Values estimated by a neural network for known or invented materials (not first-principles results).

With ML-r2SCAN, we obtain for Cu<sub>4</sub>Se<sub>4</sub>Ti (I-42m, no. 121) a largest longitudinal open-circuit electric field per unit uniaxial stress of 14 mV m/N.